crystal; space group; functional; estimated energy gap [eV]
Ba3Ta2CdIn12O29; P-3m1; ML-HSE06 hybrid DFT; 0.84
bismuth magnesium iridium oxide Bi6MgIr3O18; P1; ML-HSE06 hybrid DFT; 0.33